Approximate values: calculated results with some random noise added.

As for vanadium substituting for silicon paired with interstitial hydrogen in 4H-SiC, the binding energy of the complex for neutral defects (positive means attraction) with approximate HSE06 comes out at about 1.57 eV.
Approximate r²SCAN segregation energy from bulk InP for B in place of Ga or In at the interface of In0.5Ga0.5As on InP(001) (1.43×10¹⁴ per cm²): -0.09 eV.
The predicted energy for P-site substitution in the second In₀.₅Al₀.₅P atomic layer with respect to the main interfacial site for interfacial P-site Te in the In₀.₅Al₀.₅P/In₀.₅Ga₀.₅P(001) heterostructure (1.55·10¹⁴ at./cm²), using approximate r²SCAN, is 0.11 eV.
Result for the Si₀.₇₅Ge₀.₂₅/Si(110) heterojunction with B on an interfacial Ge or Si site (0.6·10¹⁴ at./cm²) (remark: the alloy is an ordered stand-in), approximate r²SCAN level, E_seg (from bulk Si): about -0.10 eV.
The entry for the TiO₂(101) (I4₁/amd)/cubic BN(110) interface records the approximate r2SCAN+rVV10 interface separation energy as 2.01 J/m^2.
The approximate r²SCAN prediction for the migration barrier E_m in the [1 2 -1] direction of interstitial germanium diffusion in rhombohedral LaAlO₃ (charge state +4) is 1.77 eV.
In this work, the metastable (0/1−) charge transition level below the CBM for a Na_Ca-Hᵢ pair in α-CaF₂ at the approximate HSE06 level is about 1.89 eV.
In the case of a Ti_Hf-V_Si pair in hafnon (HfSiO₄) (remark: the host may rearrange around Ti_Hf–v_Si(+1); a lower state of Ti_Hf–v_Si(+1) may be missing; Ti_Hf–v_Si(0) can rearrange into a lower defect; the host may rearrange around Ti_Hf–v_Si(0); Ti_Hf–v_Si can rearrange into a lower defect), the metastable (1+/0) charge transition level above the VBM from approximate HSE06 is 2.3 eV.
